Predictions of a model fitted to DFT for materials that may not exist (not first-principles results)

KAg3S2 in C2/m, Tm on K's site by ML-HSE (remark: further charges may be stable; 4f levels left out) => donor level (+/0) above Ev 1.1 eV
LaCuHf2N4 in Cmcm, Cr on Cu's site by ML-r2SCAN with HSE06 band edges (remark: further charges may be stable) => donor level (+/0) above Ev 0.9 eV
BaYAgSe3 in Cmcm, K on Ba's site by ML-HSE (remark: further charges may be stable) => donor level (+/0) above Ev 0.0 eV
ScGa3As4 (scandium gallium arsenide) in P-43m, Ga interstitial (Ga_i) by ML-HSE (remark: further charges may be stable) => donor level (+/0) above Ev 1.5 eV
Bi2TaO5F in Pca2_1, H interstitial (H_i) by ML-r2SCAN with HSE06 band edges (remark: further charges may be stable) => donor level (+/0) above Ev 3.5 eV
Ca2ZrO4 (calcium zirconium oxide) in I4/mmm, O vacancy (VO) by ML-HSE (remark: further charges may be stable) => donor level (+/0) above Ev 4.2 eV
Sr(FO3)2 in Pa-3, O interstitial (O_i) by ML-DD-RSH-CAM (remark: further charges may be stable) => donor level (+/0) above Ev 4.1 eV
Ag2CdGeSeTe3 in Cm, Nd substituting for Cd (NdCd) by ML-r2SCAN+rVV10 with HSE06 band edges (remark: further charges may be stable; 4f levels left out) => donor level (+/0) above Ev 0.6 eV